Estimated by a model fitted to DFT

[ML-predicted HSE06] bixbyite In2O3, first-neighbour pair formed by substitutional Sc on the In site and the N_O substitutional defect (remark: shallow levels aren't counted): ε(+3/+2) − E_V = 1.27 eV
[surrogate HSE06] α-Al2O3 in R-3c, Nb on Al's site next to Zn on Al's site (remark: shallow levels aren't counted): thermodynamic charge transition level (0/-1) from the valence band = 5.58 eV
[ML-estimated HSE06] wurtzite AlN, +3 state of Sb interstitial: migration barrier = 2.15 eV
[surrogate HSE06] zinc-blende InP, Ti-on-In substitution next to the Ga_In substitutional defect: binding energy for all-neutral constituents = -0.03 eV
[estimated HSE06] diamond-cubic Ge in Fd-3m, one Co atom in an interstitial position with the La_Ge substitutional defect as its nearest neighbour (remark: shallow levels aren't counted): +1/0 level below the conduction band minimum = 0.66 eV
[ML-predicted HSE06] MgO in Fm-3m, 1NN complex of a single Mg vacancy with a vacant Mg site (remark: shallow levels aren't counted): transition level above valence band (-3/-4) = 2.49 eV
[estimated HSE06] monoclinic HfO2 in P21/c, nearest-neighbour configuration of Cd at a site normally held by Hf and the Ta_Hf substitutional defect (remark: shallow levels aren't counted): ε(0/-1) above the valence band maximum = 0.93 eV
[ML-HSE06] m-ZrO2, nearest-neighbor pair of Nb at a Zr site and a Cl atom occupying an O site: fixed-charge binding energy (q = -1) = 0.57 eV
[ML-HSE06] wurtzite GaN in P63mc, Mg on Ga's site next to a vacancy of Ga: binding energy (positive if they attract) (Mg_Ga(-1) + v_Ga(+1) → Mg_Ga–v_Ga(0)) = 0.56 eV
[ML-HSE06] silicon, Pt_Si substitutional defect and Cl at an interstitial site side by side: charge-conserving binding energy for Pt_Si(-1) + Cl_i(0) → Pt_Si–Cl_i(-1) = 1.37 eV
[surrogate r2SCAN] InGaZnO4 in P2/m, interstitially diffusing Nb in the +3 charge state, ordered crystalline: migration barrier = 1.16 eV
[ML-predicted HSE06] cubic GaP, Ca on Ga's site next to interstitial H: binding energy (positive if they attract) (Ca_Ga(-1) + H_i(+1) → Ca_Ga–H_i(0)) = 1 eV
[ML-HSE06] α-quartz SiO2, N on the O sublattice and Zn substituting for Si side by side: binding energy (positive if they attract) (between neutral defects) = 2.73 eV
[estimated HSE06] h-BN, substitutional B on the N sublattice next to F in place of one N atom (remark: shallow levels aren't counted): transition level above valence band (-1/-2) = 4.87 eV
[estimated HSE06] wurtzite BeO in P63mc, Sb in place of one Be atom beside N on the O site: pair binding energy for a Fermi level at the conduction band's bottom = -0.98 eV
[surrogate r2SCAN] Si3N4, Lu on interstitial sites carrying total charge +3, β-phase: energy barrier for diffusion (excluding formation) = 0.33 eV
[ML-predicted HSE06] SiGe, ordered as zinc blende (the real alloy is random), nearest-neighbour pair of As at a site normally held by Si and the As_Ge substitutional defect: binding energy (positive if they attract) (As_Ge(+1) + As_Si(+1) + e⁻ → As_Ge–As_Si(+1)) = 0 eV
[ML-estimated HSE06] sinoite (Si2N2O), complex of Ti at a Si site and a Co_i interstitial: stabilization energy of the pair in Ti_Si(-2) + Co_i(-1) → Ti_Si–Co_i(-3) = -0.13 eV
[ML-estimated HSE06] hafnon, HfSiO4, substitutional C on the Hf site and substitutional Nb on the Hf site side by side (remark: shallow levels aren't counted): E_C − ε(0/-1) = 2.84 eV
[ML-predicted HSE06] zinc-blende AlAs, single Fe interstitial immediately neighbouring a single Se atom replacing As (remark: shallow levels aren't counted): ε(+2/+1) − E_V = 0.54 eV
[ML-predicted HSE06] bixbyite Sc2O3, Cu_i-H_i complex (remark: shallow levels aren't counted): transition level above valence band (+3/+2) = 1.95 eV
[ML-predicted HSE06] 3C-SiC, Mg substituting for C beside a Ge_Si substitution: pair binding energy (Ge_Si(0) + Mg_C(+3) → Ge_Si–Mg_C(+3)) = 0.31 eV
[ML-predicted r2SCAN] GeO2, C(O) diffusing via V(O) [0], rutile: migration barrier = 2.8 eV
[surrogate HSE06] anatase TiO2, Ga_Ti-Cl_i pair: fixed-charge binding energy (q = -1) = 0.31 eV
[ML-HSE06] Hf0.5Zr0.5O2 in hafnia's polar orthorhombic form, with Hf and Zr in alternate (001) planes, nearest-neighbour pair of the W-on-Hf substitution and the O monovacancy (remark: shallow levels aren't counted): -1/-2 charge-state transition energy above the VBM = 4.65 eV
[surrogate r2SCAN] SnO2 in P42/mnm, migration of interstitial rhenium, rutile, charge +2: migration barrier = 1.35 eV
[ML-HSE06] bixbyite Y2O3, gallium substituting for yttrium paired with gallium replacing an yttrium atom: binding energy (positive if they attract) (between neutral defects) = 0.34 eV
[ML-predicted HSE06] In0.5Ga0.5As, with In and Ga in alternate (001) planes (the real alloy is mostly random), Ge_In-Se_As pair: binding energy of the neutral pair = -0.4 eV
[ML-HSE06] wurtzite ZnO in P63mc, Na substituting for Zn next to substitutional Te on the O sublattice (remark: shallow levels aren't counted): 0/-1 level relative to the VBM = 1.32 eV
[ML-estimated HSE06] β-Ga2O3, nearest-neighbor pair of an Y_Ga substitution and Re substituting for Ga (remark: shallow levels aren't counted): E(+1/0) − E_VBM = 3.56 eV
[ML-predicted HSE06] rhombohedral LaAlO3, nearest-neighbour pair of one Zr atom in place of a host Al atom and one P atom in place of a host O atom: fixed-charge binding energy for P_O(+5) + Zr_Al(+1) → P_O–Zr_Al(+6) = -0.59 eV
[surrogate HSE06] 2H-MoS2 in P63/mmc, Sr at a site normally held by Mo and substitutional In on the Mo site on neighbouring sites: binding energy of the neutral pair = 0.88 eV